* TiH2 on AlSb(110): ML-r2SCAN specific interfacial energy 1.11 J/m^2
* Ga2TiNb2S6 [Imm2]: ML-r2SCAN+rVV10 ΔHf -1.13 eV atom⁻¹
* amorphous SiO₂–HfO₂ dielectric stack incorporating a layer of Nd–Sc–O with cation fractions of 75% Nd and 25% Sc: ML-r2SCAN (remark: a learned potential made the glass; this method failed a lab check; the HfO2 is largely crystalline) ΔVth -0.492 V
* Mg₁₀CoTe₈Ir₂Rh₇ [P-3m1, No. 164]: ML-r2SCAN+rVV10 B0 114 GPa
* Mg₆Zn₃Te₂S₃O₄ [Cc, No. 9]: ML-r2SCAN+rVV10 ΔHf -1.80 eV atom⁻¹
* amorphous SiO₂–HfO₂ dielectric stack incorporating a layer of Lu–Pa–O with cation fractions of 75% Lu and 25% Pa: ML-r2SCAN (remark: a learned potential made the glass; this method failed a lab check; the HfO2 is largely crystalline) ΔVth -0.128 V
* ZnIn₄P₄S [R3m, No. 160], In–Zn antisite pair, charge: 0: ML-r2SCAN swap energy ΔE_swap for two nearby atoms -0.03 eV
* Pt(111)–ML ZrS₃ interface: ML-r2SCAN+rVV10 with HSE06 band edges (remark: this method failed a lab check) barrier height ΦBn 0.32 eV
* orthorhombic BaPdS₂(110) covered by hexagonal Zr₅Ge₃(0001): ML-r2SCAN+rVV10 with HSE06 band edges (remark: this method failed a lab check) barrier height ΦBn 0.01 eV
* TlAgTeF₆ [P3, No. 143]: ML-r2SCAN+U (remark: without LO-TO splitting) ω_max(Γ) 526 1/cm
* Si0.0625Ge0.9375/In0.4375Al0.5625As0.375P0.625 on Si0.5Ge0.5(110): ML-HSE06 + SOC (remark: this method failed a lab check) CBO (In₀.₄₃₇₅Al₀.₅₆₂₅As₀.₃₇₅P₀.₆₂₅ relative to Si₀.₀₆₂₅Ge₀.₉₃₇₅) -0.07 eV
* Cs₂KAl₃F₁₂ [R-3m, No. 166]: ML-HSE06 high-frequency dielectric constant 1.99